Machine-learning estimates, not calculations

formula & functional & remark & work of separation W_sep [J m-2] \\
\hline
Pm-3m NiAl(110)/Pnma PtSi(101) junction & ML-r2SCAN+rVV10 & - & 2.96 \\
I-42d CuAlS2(110)/P6_3/mmc MoTe2(0001) junction & ML-r2SCAN+rVV10 & - & 0.26 \\
Fm-3m Co(111)/P6_3/mmc MnBi(10-10) junction & ML-r2SCAN+rVV10 & - & 2.4 \\
Pm-3m RuAl(110) on Cmcm Sr3Sn2O7(100) & ML-r2SCAN+rVV10 & this method failed a lab check: work of separation & 0.89 \\
Fm-3m CoSi2(110)/Pm-3m TbZn(110) junction & ML-r2SCAN+rVV10 & - & 2.99 \\
Fm-3m ScSb(100)/Fm-3m Ni(111) junction & ML-r2SCAN+rVV10 & - & 2.72 \\
Fm-3m Co2MnGe(110) on P4mm PbTiO3(210) & ML-r2SCAN+rVV10 & this method failed a lab check: work of separation & 1.67 \\
Pnnm PtGe2(110) on Fm-3m PbSe(100) & ML-r2SCAN+rVV10 & this method failed a lab check: work of separation & 0.59 \\
Pa-3 MgSe2(110) on P-4m2 CdZnTe2(100) [zincblende (110)] & ML-r2SCAN+rVV10 & - & 0.83 \\
Cmcm CaTi2O4(010) on R-3c Ni3C(01-12) & ML-r2SCAN+rVV10 & - & 2.6 \\
Fddd TiSi2(010)/I4/m Ti5Se4(110) junction & ML-r2SCAN+rVV10 & - & 1.37 \\
Cmcm Nb2B3(111)/P2_1/m Nb2Se3(10-1) junction & ML-r2SCAN+rVV10 & - & 1.32 \\